Y3Hf2Si7Ni6 [P4/mmm]; ML-r2SCAN; formation enthalpy: -0.84 eV atom⁻¹
CsRb2AgW2S8 [P-3m1]; ML-HSE06+D3; formation enthalpy: -0.89 eV atom⁻¹
cubic Co3RuSi8 [Pm-3m]; ML-r2SCAN; formation enthalpy: -0.39 eV atom⁻¹
AgTiNbO5 [Cm]; ML-r2SCAN+rVV10; formation enthalpy: -2.56 eV atom⁻¹